ML estimates.

BaCaSi (Pnma), at 300 K
functional: ML-r2SCAN
percentage of κ_lat carried by phonon coherences: 6.1